Estimates, from a fitted model

# ML-estimated lattice parameter c [Å]; ML-estimated Young's modulus E [GPa]; ML-estimated formation enthalpy [eV atom⁻¹]
NaIn4 (space group I4/mmm) | 11.29 27.0 -0.15
HgC2Ga2 (space group I-42d) | 8.41 178 0.32
Al2SrAs2 (space group P6_3/mmc) | 16.80 97 -0.83
SiNiAs (space group P4/nmm) | 7.25 152 -0.30
FeSbS4 (space group P3_121) | 6.90 61 -0.34
RbCaP3O9 (space group P-6c2) | 10.30 70 -2.72
Li3Ca0.23Sr0.77MnN3 (space group R-3) | 11.01 131 -0.74
Y2Rb3Br9 (space group R-3c) | 16.22 19.8 -2.17